Surrogate-model predictions

tetragonal CsAgO(110)/monoclinic V2O5(001) interface
functional: estimated r²SCAN+rVV10
work of separation (WoS): 0.64 J/m^2

P63/mmc Re(10-10) on R-3m LaCuO2(11-20)
functional: estimated r²SCAN+rVV10
remark: this method failed a lab check: work of separation
work of separation (WoS): 1.54 J/m^2

cubic Ba3SnO(100)/trigonal ZrSe2(0001) interface
functional: estimated r²SCAN+rVV10
remark: this method failed a lab check: work of separation
work of separation (WoS): 1.48 J/m^2

Fm-3m PbS(100) on P-62m NaO(10-10)
functional: estimated r²SCAN+rVV10
work of separation (WoS): 0.82 J/m^2